Machine-learning estimates, not calculations

crystal & functional & work of separation [J/m²] \\
\hline
Fd-3m ZrMo2(100) on Pm-3m ScPd3(100) & estimated r²SCAN+rVV10 & 4.19 \\